Na2HgO2(110)/Cu2HgGeS4(110) stack / ML-r2SCAN+rVV10 (remark: this method failed a lab check) / work of separation W_sep: 0.59 J/m²
In4Se5Te [I-4m2] / ML-DFT (r2SCAN) / heat of formation: -0.66 eV per atom
SbO(AsO4) [Cc] / ML-DFT (r2SCAN) / static dielectric constant: 7.8
Pr5C2O8(SeO3)3F [P-1], oxygen-on-fluorine antisite / ML-r2SCAN with HSE06 band edges (remark: further charges may be stable; 4f levels left out) / transition level ε(0/-) measured from the VBM: 1.39 eV
amorphous Ga2O3 on InGaAs2 / ML-r2SCAN with hybrid band edges (remark: a learned potential made the glass; this method failed a lab check) / electron barrier height: 0.67 eV
CoPa2Te2O10 [P-1] / ML-r2SCAN+U / predicted band gap: 2.72 eV
non-crystalline Te-P-Se (37 at.% P and 15 at.% Se, balance Te) / ML-r2SCAN+rVV10 (remark: a learned potential made the glass) / formation energy: 0.14 eV per atom
amorphous Zr82Al9Y9 oxynitride with 33% N / ML-r2SCAN+rVV10 (remark: a learned potential made the glass) / formation energy: -2.95 eV per atom
Zr3Au on CdS(0001) / ML-DFT (r2SCAN) / interface energy: -1.21 J/m²
CaW2Sb2 [Cmcm], (011)-oriented surface / ML-r2SCAN+rVV10 / E_vac − E_F: 4.29 eV
non-crystalline Al33.6Hf10O28.2N28.2 / ML-r2SCAN+rVV10 (remark: a learned potential made the glass) / Young's modulus E: 182 GPa
monolayer GaTe on Ga(010) / ML-r2SCAN+rVV10 / work of adhesion W_adh for rigid separation: 0.41 J/m²
Cs6Na4Ga9BF40 [Pnma] / ML-DFT (r2SCAN) / effective mass (holes): 39 m_0
Tl2Ag(CO3)2 [C2/m] / ML-DFT (r2SCAN) (remark: without LO-TO splitting) / highest phonon wavenumber at q = 0 (without LO–TO splitting): 1475 cm-1
GeSeS [P21/c], substitutional boron on the selenium site / ML-DD-RSH-CAM (remark: further charges may be stable) / transition level ε(+/0) measured from the VBM: 1.38 eV
amorphous Sb23As77 / ML-r2SCAN+rVV10 (remark: a learned potential made the glass) / mass density: 5.29 g cm⁻³
AgMg(110)/LiYF4(101) (scheelite type) / ML-r2SCAN+rVV10 (remark: this method failed a lab check) / work of separation W_sep: 0.55 J/m²
SnSi2As3 [C2/m] / ML-DFT (r2SCAN) / ion-clamped dielectric constant (r²SCAN): 10.5
Li2InTaS4 [C2] / ML-DFT (r2SCAN) / electron effective mass m*: 0.69 m_0
Sc10Sn3Sb3 [P-62m], (10-10)-oriented surface / ML-DFT (r2SCAN) / E_vac − E_F: 4.26 eV
CoAu3 [P42/mnm] / ML-DFT (r2SCAN) (remark: without LO-TO splitting) / highest phonon wavenumber at q = 0 (without LO–TO splitting): 204 cm-1
C10H8O2 [P21] / ML-r2SCANh / high-frequency dielectric constant ε_∞: 2.99
junction between AlxGa1−xAs (x = 0.5) and GaP, coherently strained to (110)-oriented GaAs / ML-HSE06 + SOC (remark: this method failed a lab check) / valence-band offset (Al0.5Ga0.5As minus GaP): 0.04 eV
V4Mo3O19 [P21/m], (100) surface, from the bulk band edges / ML-hybrid DFT (HSE06) / VBM depth below vacuum: 9.16 eV
LaCo2Ge2 [I4/mmm], (001)-oriented surface / an ML model of the study of adsorption in HSE06+D4 (starting from r2SCAN's structures) / ΔE_ads(OH) at the HSE06-D4 level: -1.58 eV
MnFeGa2 [Pmmn] / ML-DFT (r2SCAN) / heat of formation: -0.14 eV per atom
Hf3MnFe8 [R3m], (11-26)-oriented surface / ML-DFT (r2SCAN) / surface energy σ: 2.60 J/m²
SiTe2(01-11)/Nb3Te(110) stack / ML-r2SCAN+rVV10 (remark: this method failed a lab check) / work of separation W_sep: 3.44 J/m²
Cl in hcp Co at 700 K / ML-DFT (r2SCAN) / grain boundary segregation free energy: -1.10 eV
KVBr2F4 [C2/m] / ML-r2SCAN+rVV10 / effective mass (holes): 1.78 m_0
Na2RaPa2O7 [I4/mmm] / ML-DFT (r2SCAN) / electron effective mass m*: 20.6 m_0
Rh2Al [C2/c] / ML-DFT (r2SCAN) / intrinsic resistivity at 300 K: 29.6 μΩ·cm